Within ML-r2SCAN+U, Np3Al6Se4S8 (P3) is found to have an estimated band gap of 0.8 eV. amorphous La43Si30Mg14Al13 oxide was studied in an ML model of a learned potential, where its density equals 4.5 g/cm³. a film of Pd(111) on SrO(001) was studied in ML-r2SCAN+rVV10 (remark: this method failed a lab check), where its work of separation equals 1.1 J/m². The (Sr_Cr + Cr_Sr) defect complex in CrO6Se2Sr (P21/c, monoclinic) (charge: 0) was studied in ML-r2SCAN, where its energy to exchange two nearby atoms equals 3.3 eV.